Ge (111) covered by HfN was studied in ML-DFT (r2SCAN), where its interfacial energy per unit area (γ_int) equals 1.28 J m-2. GaN (0001) covered by Pd was studied in ML-DFT (r2SCAN), where its interfacial energy per unit area (γ_int) equals 0.17 J m-2. Within ML-DFT (r2SCAN), O-terminated diamond (100) covered by ScB12 is found to have an interfacial energy per unit area (γ_int) of -3.61 J m-2. Within ML-DFT (r2SCAN), AlGaN2 (10-10) covered by HfIr3 is found to have an interfacial energy per unit area (γ_int) of 1.80 J m-2. GaSb (100) covered by YAu was studied in ML-DFT (r2SCAN), where its interfacial energy per unit area (γ_int) equals -0.18 J m-2. β-Ga2O3 (-201) covered by Zr3Cu4Si2 was studied in ML-DFT (r2SCAN), where its interfacial energy per unit area (γ_int) equals -2.58 J m-2. Within ML-DFT (r2SCAN), ZnO (0001) covered by YIr is found to have an interfacial energy per unit area (γ_int) of -2.34 J m-2. AlN (0001) covered by YCu5 was studied in ML-DFT (r2SCAN), where its interfacial energy per unit area (γ_int) equals 1.47 J m-2. Within ML-DFT (r2SCAN), Si (110) covered by CoSb is found to have an interfacial energy per unit area (γ_int) of 0.63 J m-2. Within ML-DFT (r2SCAN), Ir2Si on CdTe(110) is found to have an interfacial energy per unit area (γ_int) of 1.21 J m-2. Within ML-DFT (r2SCAN), InGaAs2 (110) covered by ScCo is found to have an interfacial energy per unit area (γ_int) of -0.21 J m-2. Within ML-DFT (r2SCAN), AlAs (001) covered by PtSn2 is found to have an interfacial energy per unit area (γ_int) of 0.79 J m-2.